Machine-learning estimates for known or invented materials.

crystal	symmetry	theory	remark	result
Ac₅InTe₄	I4/m, No. 87	ML-r2SCAN+rVV10	-	shear modulus 25 GPa
Cr3VSb2(PO4)6	R3	ML-HSE06	-	estimated band gap 2.6 eV
Na₈CaAgSn₆F₂₃	P2, No. 3	ML-r2SCAN, without spin-orbit coupling, over all directions	-	electron effective mass 1.4 electron masses
amorphous Al₂O₃/crystalline V₃Ag interface, with 4.5 interfacial O atoms per nm²	-	ML-r2SCAN	a learned potential made the glass	unrelaxed work of separation 2.0 J/m²